Estimated by a model fitted to DFT

{"compound": "I-42d CuAlTe2(110) with a Pnma HfSi(001) overlayer", "method": "estimated r2SCAN+rVV10", "remark": "this method failed a lab check: work of separation", "work of separation [J/m²]": 1.2}
{"compound": "P-1 HfZrO4(101) [baddeleyite (-101)] with an I4/mmm Li2CN2(101) overlayer", "method": "estimated r2SCAN+rVV10", "work of separation [J/m²]": 1.2}
{"compound": "Cu3Au(111)/GeO2(110) (rutile structure) interface", "method": "estimated r2SCAN+rVV10", "remark": "this method failed a lab check: a work of adhesion's change between two substrates", "work of separation [J/m²]": 1.1}
{"compound": "P21/c ZrO2(111) with a P4/mmm TiAl(110) overlayer", "method": "estimated r2SCAN+rVV10", "remark": "this method failed a lab check: work of separation", "work of separation [J/m²]": 1.6}
{"compound": "C2/m Nb2Se(100) with a R-3m MoB2(01-12) overlayer", "method": "estimated r2SCAN+rVV10", "work of separation [J/m²]": 2.8}
{"compound": "P6/mmm ScB2(11-20) on P63/mmc NiSb(10-10)", "method": "estimated r2SCAN+rVV10", "work of separation [J/m²]": 2.1}
{"compound": "P-3m1 Hf2N2S(01-11) with a Cmcm YGe(111) overlayer", "method": "estimated r2SCAN+rVV10", "remark": "this method failed a lab check: work of separation", "work of separation [J/m²]": 1.2}
{"compound": "Ibam SiS2(110) with a Fm-3m Ir(111) overlayer", "method": "estimated r2SCAN+rVV10", "remark": "this method failed a lab check: work of separation", "work of separation [J/m²]": 0.8}